Machine-learning estimates, not calculations

wurtzite GaN, C_Ga substitutional defect with Ca at a site normally held by Ga as its nearest neighbour / surrogate HSE06 (remark: shallow levels aren't counted) / transition level above valence band (+1/0) 0.83 eV
diamond cubic Si (Fd-3m), Bi_Si-Cu_i complex / ML-predicted HSE06 (remark: shallow levels aren't counted) / (+1/0) level measured from the valence band maximum 0.81 eV
4H-SiC (P63mc), Co on Si's site next to Ga on Si's site / ML-estimated HSE06 (remark: shallow levels aren't counted) / energy of the -2/-3 transition above the valence band top 2.42 eV
anatase (TiO2), extra C atom between lattice sites immediately neighbouring Lu at a site normally held by Ti / ML-predicted HSE06 (remark: shallow levels aren't counted) / ε(+1/0) above the valence band maximum 3.38 eV
monoclinic HfO2, zirconium substituting for hafnium paired with a manganese atom at an interstitial site / estimated HSE06 (remark: shallow levels aren't counted) / ε(-1/-2) referenced to the valence band edge 5.61 eV
baddeleyite (ZrO2), one Ti atom in place of a host Zr atom immediately neighbouring substitutional Ta on the Zr site / surrogate HSE06 (remark: shallow levels aren't counted) / position of the 0/-1 level above the VBM 4.75 eV
CaF2 (Fm-3m), nearest-neighbor pair of a N interstitial and a Nb_Ca substitution / surrogate HSE06 (remark: shallow levels aren't counted) / -1/-2 charge-state transition energy above the VBM 9 eV
θ-Al2O3, Te replacing an O atom beside a Mg_Al substitution / surrogate HSE06 (remark: shallow levels aren't counted) / ε(0/-1) referenced to the valence band edge 2.63 eV
wurtzite AlN, tungsten atom occupying an aluminum site beside carbon substituting for aluminum / estimated HSE06 (remark: shallow levels aren't counted) / transition level above valence band (+1/0) 3.42 eV
HfSiO4 (I41/amd), nearest-neighbour pair of Na at a site normally held by Si and N substituting for O / ML-predicted HSE06 (remark: shallow levels aren't counted) / transition level above valence band (-1/-2) 2.92 eV
HfZrO4 (Pc), 1NN complex of one Mn atom in an interstitial position with interstitial N, an ordered alloy / estimated HSE06 (remark: shallow levels aren't counted) / location of ε(0/-1) above the valence band edge 4.08 eV
α-quartz SiO2, As on Si's site next to Na on Si's site / surrogate HSE06 (remark: shallow levels aren't counted) / ε(-2/-4) above the valence band maximum 6.74 eV